A fitted model's guesses (not calculations).

Calculations on an Al$_{0.875}$Ga$_{0.125}$As$_{0.6875}$P$_{0.3125}$/InGaP (In fraction 0.5) heterostructure, pseudomorphic on GaAs(001) with ML-HSE06 + SOC (remark: this method failed a lab check) yield a valence band offset (Al$_{0.875}$Ga$_{0.125}$As$_{0.6875}$P$_{0.3125}$ relative to In$_{0.5}$Ga$_{0.5}$P) of -0.11 eV.
Calculations on a Hg$_{0.5}$Zn$_{0.375}$Mg$_{0.125}$S/Al$_{0.75}$Ga$_{0.25}$As$_{0.625}$P$_{0.375}$ heterostructure, pseudomorphic on GaAs(001) with ML-HSE06 + SOC (remark: this method failed a lab check) yield a valence band offset (Hg$_{0.5}$Zn$_{0.375}$Mg$_{0.125}$S relative to Al$_{0.75}$Ga$_{0.25}$As$_{0.625}$P$_{0.375}$) of -0.67 eV.
With ML-HSE06 + SOC, we obtain for Cd0.0625Mg0.9375Se0.5Te0.5/In0.3125Ga0.6875P0.125Sb0.875 on Hg0.0625Cd0.9375Se(110) (remark: this method failed a lab check) a valence band offset (Cd$_{0.0625}$Mg$_{0.9375}$Se$_{0.5}$Te$_{0.5}$ relative to In$_{0.3125}$Ga$_{0.6875}$P$_{0.125}$Sb$_{0.875}$) of -1.70 eV.
Calculations on a GaAsSb (Sb fraction 0.625)/AlP heterostructure, pseudomorphic on GaAs(001) with ML-HSE06 + SOC (remark: this method failed a lab check) yield a valence band offset (GaAs$_{0.375}$Sb$_{0.625}$ relative to AlP) of 1.72 eV.